The following values are all machine-learning estimates of the named functional's results, rather than calculations or measurements. Some random noise has been added.

With the surrogate HSE06 functional, the binding energy (positive if they attract) (between neutral defects) for Pt_i–Zr_Ge in zincblende Si0.5Ge0.5 (No. 216, an ordered alloy) works out to about 3.09 eV.
Using surrogate HSE06, we find that the binding energy E_b for neutral pair from neutral constituents (isolated defects minus complex) for Cl on Si's site next to Sb on Si's site in diamond cubic Si (Fd-3m) is about 1.2 eV.
Turning to one Al atom in an interstitial position attached to a single Te4V defect in diamond-cubic Ge (Fd-3m), the surrogate HSE06 interstitial detachment energy (cost of moving the added interstitial far from the cluster, all species neutral) amounts to about 1.50 eV.
Turning to an extra Nb atom between lattice sites where Pt3Sn meets Ge (001) (remark: an idealized interface), the surrogate r2SCAN dopant segregation energy (positive if the dopant prefers the semiconductor interior to every interface site) amounts to -2.3 eV.
We report the surrogate HSE06 binding energy of the complex for neutral pair from neutral constituents (> 0 is attractive) for the H–Pt complex (H_{O}–Ptᵢ) in monoclinic zirconia as 3.34 eV.
We consider matlockite-structured LaOCl (001) coated with Nb (110), with Cl at a coverage of 2/3 ML at the boundary (remark: not checked against measurements), for which the surrogate r2SCAN film-substrate work of separation (including relaxation, with the impurity remaining on the surface where it is more stable) is 0.04 J m⁻².
System: the complex formed by Co in an interstitial position and Sn at the Zr position in ZrSiO4 (I41/amd); functional: surrogate HSE06; binding energy of the complex (neutral pair from neutral constituents, positive = bound): 1.6 eV.
In this work, the segregation energy per atom (most stable interface position minus a position inside the semiconductor) for a single Mn interstitial at the Nb3Ge (A15)/Si (001) interface (remark: an idealized interface) at the surrogate r2SCAN level is -2.6 eV.
Within the surrogate r2SCAN+rVV10 approximation, the relaxed separation energy per unit area for Cr (110) on SiO2 (101) (α-cristobalite type) with Si at 4.1 atoms per nm² trapped beneath the film (remark: this method failed a lab check: a work of adhesion's change between two substrates) takes the value 0.4 J m⁻².
System: the (Zn_Ga + Al_Ga) complex in beta-gallium sesquioxide (No. 12); functional: surrogate HSE06; binding energy of the complex (> 0 is attractive) for neutral defects: 0.3 eV.
[surrogate r2SCAN] The interface segregation energy (referenced to the dopant inside the semiconductor, negative if the best interface site attracts it) for interstitial vanadium at the Si (111) face beneath a layer of YRh (remark: an idealized interface) is -2.2 eV.
